# Neural-network predictions (not simulated directly)

Compound; Symmetry; System; Method; E_surf [J/m^2]
sodium lanthanum molybdenum oxide Na3LaMo4O12; Im-3, No. 204; (310) surface plane; ML-DFT-r2SCAN; 1.35